Approximate values: calculated results with some random noise added.

With exchange and correlation described by approximate r²SCAN+rVV10 with HSE06 band edges, the hole barrier for orthorhombic SrNbO3 (100)/tetragonal InGaSb2 (100) [zincblende (110)] (remark: this method failed a lab check: a barrier's change between two metals on one substrate) is about 0.6 eV.
The segregation energy (from the interior of GaAs) for the Al0.25Ga0.75As/GaAs(001) heterojunction with an interfacial C_As defect (1.56·10¹⁴ at./cm²), according to approximate r²SCAN, is about -0.1 eV.
We report the approximate HSE06 with spin–orbit coupling electron barrier from the first layer into the second for the GaAs/In0.3125Al0.6875As0.3125P0.6875 heterojunction on GaAs(001) as 0.13 eV.
For Imm2 Cu2SnTe3(101) on P42/mnm TaO2(100), the approximate r²SCAN+rVV10 work of separation is about 0.5 J/m².
The approximate r²SCAN+rVV10 with HSE06 band edges prediction for the hole barrier from the lower sheet into the upper of the MgAl2Se4/GeS vdW heterojunction (remark: this method failed a lab check: barrier for holes) is 0.4 eV.
In the case of crystalline PtTa on amorphous HfSiO4 with 2 O/nm² between them (remark: a learned potential made the glass), the unrelaxed work of separation from approximate r²SCAN is about 1.9 J/m².
The approximate r²SCAN prediction for the shift of the band offsets (Si0.5Ge0.5 less Si) of Sn in place of Ge or Si at the interface of Si0.5Ge0.5 on Si(111) (1.95×10¹⁴ per cm²) (remark: the alloy is an ordered stand-in) is about 0.02 eV.
Approximate r²SCAN segregation energy (from the interior of Al0.25Ga0.75As) for Fe substituting for Al or Ga at the Al0.25Ga0.75As/GaAs(001) interface (1.56·10¹⁴ at./cm²): about -0.05 eV.
When the MgY/AlGaN2 (000-1) interface (remark: this method failed its lab check) is treated with approximate r²SCAN with HSE06 band edges, the hole barrier is 2.18 eV.
Note on a defect pair of a carbon substitutional on nitrogen and a carbon substitutional on nitrogen in cubic boron nitride: transition level above valence band (0/-1) with approximate HSE is 1.70 eV.
The predicted transition level above valence band (+3/+2) for N on O's site next to a vacancy of La in rhombohedral LaAlO3 (R-3c), using approximate HSE, is -0.04 eV.
The value we adopt for the approximate r²SCAN segregation energy (from the interior of In0.25Ga0.75N) of the In0.25Ga0.75N/GaN(0001) heterojunction with an interfacial Sb_N defect (2.85·10¹⁴ at./cm²) is about -0.13 eV.
What does approximate HSE06 (VASP, unrelaxed) give for the segregation energy from the bulk of sample 1 of Si0.5Ge0.5 contacted by amorphous Ti0.62(Si,Ge)0.38 with the Si atom at site 1 of plane 3 (adjacent to 2 Ge and 2 Si) replaced by In? -0.5 eV.
For a system consisting of the MgBr2/SnS2 vdW heterojunction, the approximate r²SCAN+rVV10 with HSE06 band edges electron barrier from the lower sheet into the upper is about 3.0 eV.
Property: migration barrier (along [0 1 0]); system: diffusion of interstitial iron in β-gallium sesquioxide (2+ charge state, unpaired electrons: 4); approximate r²SCAN value: 0.30 eV.
As for the In0.5Al0.5P/In0.5Ga0.5P(001) heterojunction with an interfacial O_P defect (1.55·10¹⁴ at./cm²), the segregation energy (from the interior of In0.5Al0.5P) with approximate r²SCAN comes out at 0.0 eV.
The approximate r²SCAN result for the migration barrier (in all three dimensions) of diffusion of interstitial argon in bixbyite yttrium sesquioxide (neutral charge state) is 2.5 eV.
System: a defect pair of a phosphorus substitutional on selenium and a rhenium substitutional on tungsten in 2H-tungsten(IV) selenide (P63/mmc) (remark: the donor level of Re_W is probably too deep); functional: approximate HSE; binding energy (positive if they attract) (between neutral defects): about 1.91 eV.
